Surrogate-model predictions

We ran ML-HSE06 on Ba on the Ga sublattice and one Zn atom in place of a host Ga atom side by side in monoclinic Ga2O3 and found that its neutral complex dissociation energy is 0.82 eV.

We ran ML-estimated HSE06 on the first-neighbour pair formed by the Nb_Si substitutional defect and substitutional Na on the Si site in beta-Si3N4 and found that its equilibrium binding energy at the valence band's top is 0.43 eV.

When a complex of S on the O site and Y substituting for Si in α-quartz SiO2 is calculated with ML-HSE06, the binding energy (positive if they attract) (S_O(+2) + Y_Si(+2) → S_O–Y_Si(+4)) is 4.36 eV.

When a single Cl atom replacing C next to a single Cl atom replacing C in 4H-SiC is calculated with estimated HSE06, the pair binding energy at total charge +2 is 0.76 eV.

When F replacing a S atom next to an extra, interstitial Cu atom in bulk 2H-MoS2 is calculated with surrogate HSE06, the energy gain upon F_S(0) + Cu_i(0) → F_S–Cu_i(0) is 0.89 eV.

When the V_Sb defect and the Nb-on-Ga substitution on neighbouring sites in zinc-blende GaSb (F-43m) is calculated with surrogate HSE06, the binding energy (positive if they attract) (Fermi level at mid-gap) is 0.59 eV.

When Be on Hf's site next to Ta on Hf's site in polar orthorhombic HfO2 (Pca21) is calculated with ML-predicted HSE06, the binding energy of the -6 complex is -0.77 eV.

When the Te_Si-Na_i pair in c-Si is calculated with ML-HSE06, the binding energy (positive if they attract) (Te_Si(+2) + Na_i(+1) → Te_Si–Na_i(+3)) is -0.74 eV.

When sodium replacing a zirconium atom beside bromine on the oxygen site in Hf0.5Zr0.5O2 in hafnia's polar orthorhombic form, with Hf and Zr in alternate (001) planes is calculated with surrogate HSE06, the energy gain upon Br_O(+3) + Na_Zr(-1) → Br_O–Na_Zr(+2) is 2.16 eV.

When the La_In-Na_Ga complex in crystalline InGaZnO4, with Ga and Zn ordered in rows is calculated with ML-estimated HSE06, the neutral complex dissociation energy is 0.24 eV.

We ran ML-predicted HSE06 on a Si atom occupying an Al site next to interstitial Li in wurtzite AlN and found that its binding energy of the complex formed via Si_Al(+1) + Li_i(+1) → Si_Al–Li_i(+2) is -0.57 eV.

When aluminum replacing a zirconium atom next to a lithium interstitial in monoclinic ZrO2 is calculated with estimated HSE06, the binding energy (positive if they attract) (between neutral defects) is 5.15 eV.

We ran ML-HSE06 on B substituting for Ge next to Re at a Ge site in germanium and found that its defect-pair binding energy for B_Ge(-1) + Re_Ge(+3) → B_Ge–Re_Ge(+2) is 0.63 eV.

When the complex formed by an interstitial vanadium atom and a S dopant on a N site in wurtzite GaN (P6_3mc) is calculated with ML-estimated HSE06 hybrid DFT, the E_bind for S_N^{+} + vanadium_i^{0} -> (S_N-vanadium_i)^{+} (positive if bound) is 0.13 eV.